Estimated by a model fitted to DFT

We ran surrogate r2SCAN+rVV10 on P6_3/mmc Ti (10-11)/P6_3/mmc CuAlO2 (10-10) (remark: this method failed a lab check: work of separation) and found that its work of separation is 3.19 J/m².